Estimated by a model fitted to DFT

compound  space group  case  functional  result
β-Ga₂O₃  -  interstitial vanadium diffusion, 2+ charge state  estimated DFT-HSE06  migration barrier 0.9 eV
BeO  P63mc  Au_int, q = +1, wurtzite  ML-HSE06  rate-limiting migration barrier 0.73 eV
rock-salt TiN  -  In_N + V_N complex  surrogate r2SCAN  hopping barrier for long-range diffusion 3.71 eV
GeO2  P42/mnm  Be on interstitial sites, q = +2, rutile  ML-r2SCAN  migration barrier 0.7 eV
Ge  Fd-3m  Mn(i)(+1), diamond-cubic  ML-predicted HSE06  migration barrier 0.34 eV
SiC  -  Fe_C–V_C complex [+1], 3C  ML-HSE06  rate-limiting migration barrier 5.83 eV
wurtzite ZnO  -  0 state of Zr on the Zn site paired with a Zn vacancy  ML-estimated HSE06  rate-limiting migration barrier 1.54 eV
tetragonal ZrO2  -  -2 state of mobile interstitial S  surrogate r2SCAN  diffusion barrier 1.43 eV
GaN  -  interstitial Sr atom in charge state +2, wurtzite  surrogate r2SCAN  rate-limiting migration barrier 1.11 eV
TiO2  P42/mnm  Sb(i) [+3], rutile  surrogate HSE06  migration barrier 1.46 eV
cubic BN  -  substitutional Se on the N sublattice diffusing with a N vacancy with charge +2  estimated r2SCAN  migration barrier 7.04 eV
Ta  Im-3m  F(i), bcc  surrogate r2SCAN  diffusion barrier 0.87 eV